These calculated values have been blurred a little, so none is exact

zinc-blende GaAs [F-43m], Te on As's site next to a vacancy of As / approximate hybrid DFT (HSE06) (remark: Te_As–v_As can rearrange into a lower defect; v_As can rearrange into a lower defect) / E_bind for Fermi level at the valence band maximum (positive = bound): -0.35 eV
bixbyite indium sesquioxide, N-Ti pair (N_O–Ti_In) / approximate hybrid DFT (HSE06) / E_bind for (N_O–Ti_In)[2+] from N_O[+] + Ti_In[+] (positive = bound): 0.7 eV
cubic Y2O3 [Ia-3], Si on Y's site next to a vacancy of O / approximate hybrid DFT (HSE06) / E_bind for Fermi level in the middle of the gap (positive = bound): 0.73 eV
monoclinic zirconium oxide, Sc-Ta pair (Sc_Zr–Ta_Zr) / approximate hybrid DFT (HSE06) / E_bind for (Sc_Zr–Ta_Zr)[+] from Sc_Zr[0] + Ta_Zr[+] (positive = bound): 0.07 eV
monoclinic HfZrO4 (hafnium zirconate) [Pc], La-N pair (La_Hf–N_O), long-range-ordered alloy / approximate hybrid DFT (HSE06) / E_bind for (La_Hf–N_O)[2-] from La_Hf[-] + N_O[-] (positive = bound): -0.29 eV
hexagonal gallium mononitride, C-Si pair (C_N–Si_Ga) / approximate hybrid DFT (HSE06) (remark: the host may rearrange around C_N(+3)) / E_bind for Fermi level at the valence band maximum (positive = bound): -0.03 eV
monoclinic HfO2 [P21/c], Si on Hf's site next to interstitial Cu / approximate hybrid DFT (HSE06) / E_bind for (Si_Hf–Cu_i)[0] from Si_Hf[-] + Cu_i[+] (positive = bound): 1.97 eV
β-gallia [C2/m], Cl-Si pair (Cl_O–Si_Ga) / approximate hybrid DFT (HSE06) / E_bind for neutral pair from neutral constituents (positive = bound): -1.42 eV